Approximate values from a learned model for real and hypothetical materials

Task: estimate the ML model of the study of adsorption in HSE06 (starting from r2SCAN's structures) result for the (114) surface plane of tetragonal HfZrV2SnPd11 (No. 139).
Answer: E_ads of OH (HSE06) -1.30 eV

Task: estimate the ML-RPBE result for the (100) surface of KPt4Si4 (I422).
Answer: E_ad of H using RPBE -0.42 eV

Task: estimate the ML model of the study of adsorption in HSE06+D4 (starting from r2SCAN's structures) result for the (110) surface plane of monoclinic SnGe2O6 (No. 15).
Answer: E_ads of CO (HSE06+D4) -0.58 eV

Q: What does ML-RPBE give for the (010) surface of YTm2Ru2GaSn2 (Cmcm)?
A: The E_ad of N using RPBE is -0.73 eV.

Task: estimate the ML-DFT-r2SCAN result for the (310) surface plane of cubic Ta3MoC4 (No. 221).
Answer: meta-GGA (r2SCAN) adsorption energy for *H -0.30 eV

Q: What does an ML model of the study of adsorption in HSE06+D4 (starting from r2SCAN's structures) give for the (221) surface plane of triclinic Fe4Mg3 (No. 2)?
A: The hydrogen adsorption energy E_ads at the HSE06-D4 level is -0.80 eV.

Q: What does ML-RPBE give for the (001) surface plane of tetragonal Be4CuBiRu10 (No. 129)?
A: The E_ad of S using RPBE is 0.15 eV.

Q: What does an ML model of the study of adsorption in HSE06 (starting from r2SCAN's structures) give for the (100) surface of Li2O2 (P42/ncm)?
A: The E_ads of OH (HSE06) is 1.18 eV.

Q: What does ML-DFT-r2SCAN give for the (101) surface plane of orthorhombic Ta4MoOs (No. 42)?
A: The r2SCAN-calculated adsorption energy E_ads for H2O is -0.93 eV.

Q: What does an ML model of the study of adsorption in HSE06 (starting from r2SCAN's structures) give for the (110) surface plane of triclinic Zn2SiPHO8 (No. 2)?
A: The E_ads of OH (HSE06) is 2.25 eV.

Q: What does ML-DFT-r2SCAN give for the (-111) surface plane of triclinic Ni7PdGe8 (No. 2)?
A: The r2SCAN-calculated adsorption energy E_ads for NH3 is -0.84 eV.

Task: estimate the ML-RPBE result for the (401) surface plane of orthorhombic La7Nb3O2 (No. 65).
Answer: OH adsorption energy using the revised PBE functional of Hammer, Hansen and Nørskov -2.14 eV